Estimated by a model fitted to DFT

With ML-HSE06, we obtain for Br on N's site next to a vacancy of Si in β-Si3N4 (remark: shallow levels aren't counted) a ε(-2/-3) − E_V of 4.37 eV.
With estimated HSE06, we obtain for the Sc_Hf-C_i pair in zircon-type HfSiO4 (remark: shallow levels aren't counted) a transition level above valence band (-2/-3) of 5.21 eV.
Calculations on W on Zr's site next to interstitial Cr in monoclinic ZrO2 with ML-predicted HSE06 (remark: shallow levels aren't counted) yield a +2/+1 level relative to the VBM of 3.23 eV.
Calculations on a Li substitutional on Al adjacent to interstitial vanadium in sapphire (aluminium oxide) with estimated HSE06 (remark: shallow levels aren't counted) yield a transition level above valence band (+1/0) of 3.2 eV.